## crystalline Si3CuN4 on amorphous ZrO2 with 7 O/nm² between them
ML-r2SCAN results
remark: a learned potential made the glass; this method failed a lab check
effective metal work function: 4.60 eV

## monolayer GeSe on VSe2
ML-r2SCAN+rVV10 results
unrelaxed work of separation W_sep: 0.37 J/m2

## Ga₂ZnCo (space group P4₂/mmc, #131), (1 1 3) surface
ML-r2SCAN results
vacuum work function: 4.39 eV

## YSrSi₂Ge (space group Pma2, #28)
ML-r2SCAN results
bulk modulus K: 66 GPa

## BaY₂CaO₅ (space group P2₁/m, #11)
ML-r2SCAN results
shear elastic modulus: 56 GPa

## ordered ScCd₃In₅Se₄.₅S₇.₅ (space group C2, #5)
ML-r2SCAN and r2SCAN+rVV10 results
optical permittivity ε_opt: 5.90

## RuAl (100) on top of AlInP₂ (001) [zincblende (100)]
ML-r2SCAN+rVV10 results
remark: this method failed a lab check
ideal work of separation: 3.94 J/m2

## La8SiIn2 (space group C2/m)
ML-r2SCAN results
ΔHf: -0.41 eV per atom

## Hg₂Cs₂Te₂S (space group C2/m, #12)
ML-r2SCAN+rVV10 results
effective mass of holes: 0.75 m0

## Mg₃Bi₂O₆ (space group Pnnm, #58)
ML-r2SCAN results
optical permittivity ε_opt: 4.21

## Cu₃Si (space group Fm3̄m, #225), paired Cu-on-Si and Si-on-Cu antisites, charge: 0
ML-r2SCAN results
energy required to interchange two atoms on nearby lattice sites: 0.64 eV

## BiCsF₆ (space group R3̄, #148)
ML-r2SCAN results
remark: without LO-TO splitting
top zone-centre optical mode: 561 cm^-1